# ML estimates for real and hypothetical materials (not calculations)

orthorhombic AlVO₃ (space group Pnma), (1 0 0) surface, from the bulk band edges by ML-r²SCAN+U -> valence band maximum below the vacuum level 5.1 eV
K3NpTi2Bi2O11 (space group C2/m) by ML-r2SCAN -> electronic dielectric permittivity ε_el (r2SCAN meta-GGA) 4.6
Ho2Co3Si5 (space group C2/c) by ML-PBEsol -> E_f -0.8 eV/atom
trigonal V₆O (space group P3̄1m) by ML-r2SCAN -> room-temperature resistivity 43 μΩ·cm